Rough figures, taken from calculations and perturbed at random

formula  symmetry  system  method  remark  (−1/−3) charge transition level below the CBM [eV]
monoclinic HfO2  P21/c  Ti on Hf's site next to interstitial N  approximate HSE06 hybrid DFT  Ti_Hf–N_i(-3) can rearrange into a lower defect; Ti_Hf–N_i can rearrange into a lower defect  1.55